Compound, Symmetry, System, Functional, Remark, Result
In6TeO12, R-3, "Gd on In's site, in the growth that favours it most", ML-r²SCAN with HSE06 band edges, further charges may be stable, defect formation energy at mid-gap 0.13 eV
PtS, P42/m, interstitial Cu, "an ML model of the study of a defect (r²SCAN, against HSE06's band edges)", further charges may be stable, defect formation energy at mid-gap under the most favorable growth conditions 1.15 eV
BaMg2C2O7, #63, "barium-on-magnesium antisite (Ba_{Mg}), in the growth that favours it most", ML-r²SCAN with HSE06 band edges, further charges may be stable, defect formation energy at mid-gap 2.74 eV
Ba2MgBi2, Cmc21, "Pt on Mg's site, in the growth that favours it most", ML-r²SCAN+rVV10 with HSE06 band edges, further charges may be stable, defect formation energy at mid-gap 2.08 eV
Ca2SbI, #166, lanthanum-for-calcium substitution (La_{Ca}), "an ML model of the study of a defect (r²SCAN+rVV10, against HSE06's band edges)", further charges may be stable, defect formation energy at mid-gap under the most favorable growth conditions 0.09 eV
BiSc(BO3)2, #148, "nickel-for-scandium substitution (Ni_{Sc}), in the growth that favours it most", ML-r²SCAN with HSE06 band edges, further charges may be stable, defect formation energy at mid-gap -0.36 eV
Ga2AlN3, #44, "silicon-for-gallium substitution (Si_{Ga}), in the growth that favours it most", ML-r²SCAN with HSE06 band edges, further charges may be stable, defect formation energy at mid-gap -0.54 eV
ordered Hg0.5Cd0.5Te, #31, "nitrogen-for-tellurium substitution (N_{Te}), in the growth that favours it most", ML-r²SCAN+rVV10 with HSE06 band edges, further charges may be stable, defect formation energy at mid-gap 3.76 eV